compound, symmetry, system, method, remark, result
(0001) rhombohedral BaZrGa2O6 surface, R-3c, from the bulk band edges, ML-HSE06, -, ionization energy 5.2 eV
monoclinic MoBiO4F, P2_1/c, -, ML-HSE06, -, estimated bandgap 4.1 eV
GdFeO3-type RhBiO3, -, at 300 K, ML-r²SCAN, -, lattice thermal conductivity κl in the absence of isotopic disorder 4 W/(m·K)
monoclinic ZnCs2Cl2F2, Cm, -, ML-r²SCAN, -, hole effective mass 4 m0
cubic Ca2LiNaBr6, P-43m, -, ML-r²SCAN+rVV10, -, hole effective mass 3.1 m0
trigonal AlGa2Ni2, P-3m1, -, ML-r²SCAN, -, shear modulus G 84 GPa
InNbO4(010)/CuSbS2(001) heterointerface, -, -, ML-r²SCAN+rVV10 with HSE06 band edges, -, VBO (InNbO4 relative to CuSbS2) -2.2 eV
Cs2CuO2, I4/mmm, (301) surface, an ML model of the study of adsorption in HSE06 (starting from r²SCAN's structures), -, adsorption energy E_ads of Cl at the HSE06 level -0.6 eV
(001) monoclinic YBiSe3 surface, P2_1/m, from the bulk band edges, ML-HSE06, -, ionization energy 6.1 eV
Cs4CuAgP2, P-1, -, ML-HSEsol, -, formation enthalpy -0.3 eV per atom
"amorphous Fe–Si–P alloy (69 at.% Fe, 15 at.% Si and 16 at.% P)", -, -, ML-r²SCAN, a learned potential made the glass; the modulus is about 15% above a fully relaxed glass's, Young's modulus (Y) 158 GPa
Ga0.125Al0.875As/InAs heterojunction on a (001) GaSb substrate, -, -, ML-HSE06 + spin-orbit coupling, this method failed a lab check, VBO (Al0.875Ga0.125As relative to InAs) -0.1 eV
orthorhombic VNa3Se4, P2_12_12_1, -, "ML-HSE06 with spin-orbit coupling where it matters, averaged at 300 K, over all directions", -, direction-averaged hole mass from HSE06 1.6 m0
orthorhombic Bi2BaO4, Pnma, "interstitial O diffusion, ion charge: -2, path: the easiest", ML-r²SCAN on a learned potential's paths, -, activation barrier for hopping 0.8 eV
orthorhombic AuAgPb4O6, Cmcm, Ag antisite on the Pb site, ML-r²SCAN with HSE06 band edges, further charges may be stable, ε(0/-) − Ev 0.6 eV
gamma-AlH3, -, -, ML-HSE06, -, estimated bandgap 4.2 eV
(103) orthorhombic Rh6Mg5Ca surface, Immm, -, ML-r²SCAN, -, work function 3.7 eV
(110) tetragonal AlNiTi surface, I4mm, -, an ML model of the study of adsorption in HSE06+D4 (starting from r²SCAN's structures), -, O adsorption energy (HSE06+D4) -2.1 eV
Ga on H-terminated diamond(001), -, -, ML-r²SCAN with HSE06 band edges, this method failed a lab check, barrier height ΦBn 4.9 eV
monolayer GaTe on Sb(0001), -, -, ML-r²SCAN+rVV10 with HSE06 band edges, this method failed a lab check, barrier height ΦBn 0.5 eV
monoclinic MnAl2Sb2P6O24, P2_1/c, -, ML-r²SCAN+U, -, estimated bandgap 3.1 eV
monoclinic TaScCaO5, C2/c, "neutral missing Sc atom, Sc-rich", ML-r²SCAN, -, defect formation energy 13.4 eV
film of Ni(001) on MnP-type NiSi(210), -, -, ML-r²SCAN+rVV10, this method failed a lab check, work of separation (WoS) 4.1 J m-2
(010) orthorhombic PtZn2 surface, Pnma, -, ML-PBEsol, -, work function 4.6 eV
Sr2Cu4AgGe3, P-4m2, (112) surface, ML-r²SCAN, -, surface energy 0.9 J m-2
rhombohedral Ni11Zn2ThLa4, R-3m, -, ML-r²SCAN, -, formation enthalpy -0.3 eV per atom
tetragonal BeGeGa2N4, I-4, -, ML-r²SCAN, -, bulk elastic modulus 203 GPa
hexagonal GaTi4C2, P6_3/mmc, -, ML-r²SCAN, -, formation enthalpy -0.8 eV per atom
GaSb/Al0.75Ga0.25As0.5625P0.4375 heterojunction on a (001) InAs0.8125Sb0.1875 substrate, -, -, ML-HSE06 + spin-orbit coupling, this method failed a lab check, CBO (Al0.75Ga0.25As0.5625P0.4375 relative to GaSb) -0.3 eV
cubic ordered Ba0.125Ca0.875F2, Fm-3m, -, ML-HSE06, -, electronic part of the relative permittivity (εel) 2.1
a-Al0.73Sr0.12Ti0.09Hf0.06Ox, -, -, ML-r²SCAN+rVV10, a learned potential made the glass, Young's modulus (Y) 127 GPa
tetragonal SrCsAs, P4/nmm, -, ML-r²SCAN+rVV10, -, bulk elastic modulus 21 GPa